These calculated values have been blurred a little, so none is exact.

Here the energy of segregation from the bulk for the phosphorus impurity occupying silicon site 4, surrounded by 6 Ni, in an amorphous Ni₀.₅₀Si₀.₅₀ contact layer on silicon (sample 2) is given by approximate r2SCAN (VASP, relaxed) as -0.2 eV.
Density functional theory with approximate r2SCAN (VASP, unrelaxed) puts the energy of segregation from the bulk for the phosphorus impurity occupying germanium site 3 in plane 5, surrounded by 2 Ge and 2 Si, at an amorphous Ti₀.₅₀(Si,Ge)0.50 contact on Si₀.₅Ge₀.₅ (sample 22) at about -0.4 eV.
Based on approximate r2SCAN (VASP, relaxed, k points: 4), the energy of segregation from the bulk for substitutional Ga on Si site 1 of plane 3, with 4 Si nearest neighbors, in sample 11 of an amorphous Ti₀.₅₀Si₀.₅₀ contact to Si is estimated at about -0.5 eV.
As for phosphorus incorporated in the film on the Si site surrounded by 7 Ti and 2 Si atoms (site 19) in wide sample 5 of silicon contacted with amorphous Ti₀.₅₀Si₀.₅₀, the energy of segregation from the bulk with approximate HSE06 with spin–orbit coupling comes out at about -0.66 eV.
For the indium dopant occupying germanium site 4 in atomic plane 3, surrounded by 1 Ti, 1 Ge and 3 Si atoms, in sample 4 of the interface between Si₀.₅Ge₀.₅ and amorphous Ti₀.₃₃(Si,Ge)0.67, the energy of segregation from the bulk expected from approximate r2SCAN (VASP, relaxed) is -0.65 eV.
The energy of segregation from the bulk for substitutional Al on Si site 5 (6 Ti and 2 Si neighbors) in the film of the amorphous Ti₀.₅₀Si₀.₅₀/Si contact (sample 6), according to approximate HSE06 with spin–orbit coupling, is -0.59 eV.
If approximate r2SCAN (Ansatz, unrelaxed, k points: 2) is used for substitutional As on Si site 4 of plane 4, with 4 Si nearest neighbors, in sample 26 of an amorphous Ti₀.₅₀Si₀.₅₀ contact to Si, the resulting energy of segregation from the bulk is about -0.1 eV.
Within approximate r2SCAN (Ansatz, unrelaxed), the energy of segregation from the bulk for P for Si in the film (site 19, with 7 Ti and 2 Si as neighbours) at a contact of amorphous Ti0.50Si0.50 on Si, wide sample 5 comes to -0.78 eV.
Question: For substitutional As on Si site 1 of plane 4, with 4 Si nearest neighbors, in sample 11 of an amorphous Ti₀.₅₀Si₀.₅₀ contact to Si, what is the energy of segregation from the bulk in approximate r2SCAN (VASP, relaxed, k points: 6)? Answer: about 0.11 eV.
The approximate r2SCAN (VASP, relaxed, k points: 4) number for the energy of segregation from the bulk of gallium replacing silicon at site 1 (surrounded by 1 Ge and 3 Si) in atomic layer 1 of sample 3 of an amorphous Ti₀.₃₃(Si,Ge)0.67 contact on Si₀.₅Ge₀.₅ is -0.47 eV.
Next is the phosphorus impurity occupying germanium site 3 in plane 2, surrounded by 2 Ge and 2 Si, at an amorphous Ti₀.₅₀(Si,Ge)0.50 contact on Si₀.₅Ge₀.₅ (sample 9), where approximate HSE06 with spin–orbit coupling puts the energy of segregation from the bulk at -0.50 eV.
For Si-site In at the junction of amorphous Co₀.₅₀Si₀.₅₀ with Si (sample no. 1, layer 2, site no. 4, local environment: 2 Co, 3 Si), the energy of segregation from the bulk at the approximate HSE06 with spin–orbit coupling level of theory is about -1.40 eV.
